Surrogate-model predictions

crystal & method & ideal work of separation [J m⁻²] \\
\hline
TiIr$_{3}$(110) [Pm-3m] deposited on Cr$_{3}$C(011) [Pnma] & surrogate r2SCAN+rVV10 & 5.67 \\